crystal  space group  functional  ε_elec from r2SCAN
Ca2La2Gd3Sc3O14  Cmm2  ML-r2SCAN meta-GGA  4.37